# Approximate values from a learned model for possibly hypothetical materials

Calculations on a-HfSiAlOx (Hf:Si:Al = 57:30:13) with ML-r²SCAN with HSE06's shift (remark: a learned potential made the glass; this method failed a lab check) yield an estimated Tauc bandgap Eg of 5.82 eV.

With ML-r²SCAN with HSE06's shift, we obtain for amorphous Si62Al21B17 oxynitride with 42% N (remark: a learned potential made the glass; this method failed a lab check) an estimated Tauc bandgap Eg of 5.30 eV.

With ML-r²SCAN with HSE06's shift, we obtain for amorphous lanthanum silicon oxide (Si/(La+Si) = 0.15) (remark: a learned potential made the glass; this method failed a lab check) an estimated Tauc bandgap Eg of 5.18 eV.

With ML-r²SCAN with HSE06's shift, we obtain for amorphous silicon germanium zirconium oxide (Si0.51Ge0.37Zr0.12O2) (remark: a learned potential made the glass; this method failed a lab check) an estimated Tauc bandgap Eg of 5.84 eV.

Calculations on amorphous Ti59La29Ba6Zr6 oxide with ML-r²SCAN with HSE06's shift (remark: a learned potential made the glass; this method failed a lab check) yield an estimated Tauc bandgap Eg of 4.39 eV.

With ML-r²SCAN with HSE06's shift, we obtain for amorphous yttrium scandium oxide (Y0.56Sc0.44O1.5) (remark: a learned potential made the glass; this method failed a lab check) an estimated Tauc bandgap Eg of 5.35 eV.

Calculations on a-Y-Mg-O-N (cation ratio Y:Mg = 61:39, N/(N+O) = 0.5) with ML-r²SCAN with HSE06's shift (remark: a learned potential made the glass; this method failed a lab check) yield an estimated Tauc bandgap Eg of 2.91 eV.

With ML-r²SCAN with HSE06's shift, we obtain for a-Sr–Ga–Te–Se (10 at.% Sr, 9 at.% Ga, 10 at.% Te and 71 at.% Se) (remark: a learned potential made the glass; this method failed a lab check) an estimated Tauc bandgap Eg of 1.26 eV.

With ML-r²SCAN with HSE06's shift, we obtain for amorphous Al52Si48 oxynitride with 69% N (remark: a learned potential made the glass; this method failed a lab check) an estimated Tauc bandgap Eg of 4.65 eV.

Calculations on a-La-Zr-Al-Hf-O-N (cation ratio La:Zr:Al:Hf = 44:22:19:15, N/(N+O) = 0.34) with ML-r²SCAN with HSE06's shift (remark: a learned potential made the glass; this method failed a lab check) yield an estimated Tauc bandgap Eg of 3.46 eV.

Calculations on amorphous Zr50Hf35Si15 oxide with ML-r²SCAN with HSE06's shift (remark: a learned potential made the glass; this method failed a lab check) yield an estimated Tauc bandgap Eg of 5.30 eV.

Calculations on amorphous B43Ba34In23 oxide with ML-r²SCAN with HSE06's shift (remark: a learned potential made the glass; this method failed a lab check) yield an estimated Tauc bandgap Eg of 4.18 eV.

Calculations on a-Si-Ge-B-O-N (cation ratio Si:Ge:B = 44:29:27, N/(N+O) = 0.09) with ML-r²SCAN with HSE06's shift (remark: a learned potential made the glass; this method failed a lab check) yield an estimated Tauc bandgap Eg of 5.30 eV.

With ML-r²SCAN with HSE06's shift, we obtain for amorphous hafnium scandium oxide (Sc/(Hf+Sc) = 0.17) (remark: a learned potential made the glass; this method failed a lab check) an estimated Tauc bandgap Eg of 5.46 eV.

Calculations on amorphous Ta70Bi20Al5W5 oxide with ML-r²SCAN with HSE06's shift (remark: a learned potential made the glass; this method failed a lab check) yield an estimated Tauc bandgap Eg of 4.32 eV.

With ML-r²SCAN with HSE06's shift, we obtain for a-B–Te (11 at.% B and 89 at.% Te) (remark: a learned potential made the glass; this method failed a lab check) an estimated Tauc bandgap Eg of 0.62 eV.

Calculations on a-SiMgAlOx (Si:Mg:Al = 50:37:13) with ML-r²SCAN with HSE06's shift (remark: a learned potential made the glass; this method failed a lab check) yield an estimated Tauc bandgap Eg of 5.98 eV.

Calculations on amorphous Co53Si47 oxide with ML-r²SCAN with HSE06's shift (remark: a learned potential made the glass; this method failed a lab check) yield an estimated Tauc bandgap Eg of 4.24 eV.

With ML-r²SCAN with HSE06's shift, we obtain for a-Hf-Al-O-N (cation ratio Hf:Al = 76:24, N/(N+O) = 0.43) (remark: a learned potential made the glass; this method failed a lab check) an estimated Tauc bandgap Eg of 3.52 eV.

Calculations on a-YSrLaOx (Y:Sr:La = 64:21:15) with ML-r²SCAN with HSE06's shift (remark: a learned potential made the glass; this method failed a lab check) yield an estimated Tauc bandgap Eg of 4.91 eV.

With ML-r²SCAN with HSE06's shift, we obtain for a-Si–Sb–Se (6 at.% Si, 9 at.% Sb and 85 at.% Se) (remark: a learned potential made the glass; this method failed a lab check) an estimated Tauc bandgap Eg of 1.39 eV.

Calculations on amorphous Ta57Mg24Hf19 oxide with ML-r²SCAN with HSE06's shift (remark: a learned potential made the glass; this method failed a lab check) yield an estimated Tauc bandgap Eg of 4.86 eV.

With ML-r²SCAN with HSE06's shift, we obtain for a-SiBTiOx (Si:B:Ti = 67:20:13) (remark: a learned potential made the glass; this method failed a lab check) an estimated Tauc bandgap Eg of 5.13 eV.

Calculations on a-Y-Hf-O-N (cation ratio Y:Hf = 83:17, N/(N+O) = 0.43) with ML-r²SCAN with HSE06's shift (remark: a learned potential made the glass; this method failed a lab check) yield an estimated Tauc bandgap Eg of 3.17 eV.